Neural-network predictions for real and hypothetical materials

[ML-DFT-r2SCAN] Dy2MgO4 (Cmce) (remark: 4f levels left out): predicted band gap = 3.91 eV